Machine-learned estimates follow: all values approximate what the named method would give, and none is a calculation or measurement. Some random noise has been added.

For a system consisting of Nb2O5(111) (B-type pentoxide structure) coated with Nb(110), with N at 6.9 atoms per nm² at the boundary (remark: this method failed a lab check: a work of adhesion's change between two substrates), the ML-estimated r2SCAN+rVV10 work of separation (relaxed separated slabs minus the joined interface, per unit area, with the impurity on its preferred side) is 1.3 J/m².
For the Bi(0001)/C49-type HfSi2(111) interface with F at 2.29 monolayer coverage (remark: this method has passed no lab check, and failed one on pairs that react), we find the ML-estimated r2SCAN+rVV10 interfacial work of separation to be about 0.4 J/m2.
The short answer is that the ML-estimated r2SCAN relaxed work of separation for Ir(111) on B-ended VB2(0001) (aluminium diboride structure) with 11.1 atoms of Cl per square nanometre between them (remark: not checked against measurements) is 0.7 J/m2.
With the ML-estimated r2SCAN functional, the relaxed separation energy per unit area for Cr(110) on MnP-type NiGe(210) with H at a dose of 8.0e14 cm^-2 trapped beneath the film (remark: not checked against measurements) works out to 2.18 J/m².
The ML-estimated r2SCAN+rVV10 relaxed work of separation (impurity left on the energetically preferred surface) for the Re(0001)-on-Pb-ended PbTiO3(100) (tetragonal perovskite structure) interface carrying F at 0.15 monolayer coverage (remark: this method failed a lab check: a work of adhesion's change between two substrates) is 0.9 J/m².
System: the interface between Ru(0001) and Ti-ended tetragonal perovskite-type PbTiO3(100) containing Cr at a coverage of 0.15 ML (remark: this method failed a lab check: a work of adhesion's change between two substrates); functional: ML-estimated r2SCAN+rVV10; relaxed adhesion energy (work per area to split the interface, minimized over which surface keeps the impurity): about 2.00 J/m².
Applied to Ag(111) in contact with Ti2N(101) (anti-rutile structure) across an interface containing N impurities at 9.7e14 cm⁻² (remark: this method has passed no lab check, and failed one on pairs that react), ML-estimated r2SCAN+rVV10 gives the relaxed adhesion energy (work per area to split the interface, minimized over which surface keeps the impurity) as 1.33 J/m².
The ML-estimated r2SCAN+rVV10 relaxed work of separation for the Ta(110)/YAlO3(100) (orthorhombic perovskite structure) boundary decorated with H impurities at 1.2e15 cm⁻² (remark: this method failed a lab check: a work of adhesion's change between two substrates) is about 1.5 J/m².
